Surrogate-model predictions

HfO₂ (space group Pca2₁, no. 29), Al-Cd pair (Al_Hf–Cd_Hf) | estimated HSE06 | E_b for (Al_Hf–Cd_Hf)⁺¹ from Al_Hf⁰ + Cd_Hf⁺¹ (positive = bound) 1.19 eV
corundum (Al₂O₃), Al-P pair (Al_O–P_Al) | ML-predicted HSE06 (remark: shallow levels aren't counted) | (-3/-4) level relative to the valence band maximum 7.62 eV
3C-SiC (space group F-43m, no. 216), Ag-P pair (Ag_C–P_C) | ML-predicted HSE06 (remark: shallow levels aren't counted) | (-1/-2) level relative to the valence band maximum 1.78 eV
Si (space group Fd-3m), Cd migration by the interstitial mechanism, diamond-cubic, charge 0 | estimated r²SCAN | migration barrier 0.84 eV